Machine-learning estimates, not calculations

Crystal, Space group, Case, Theory, Remark, Result
m-HfO₂, -, substitutional Re impurity at the Hf site neighboring Fe in an interstitial position (Re(Hf)–Feᵢ), ML-HSE06 hybrid DFT, shallow levels aren't counted, transition level above valence band (+3/+2) 2.39 eV
θ-Al2O3, C2/m, Ge on Al's site next to I on O's site, estimated HSE06 hybrid DFT, shallow levels aren't counted, transition level above valence band (+2/0) 4.28 eV
wurtzite AlN, P6₃mc, missing Al atom neighboring a missing Al atom (v(Al)–v(Al)), ML-HSE06 hybrid DFT, shallow levels aren't counted, transition level above valence band (+2/+1) 0.71 eV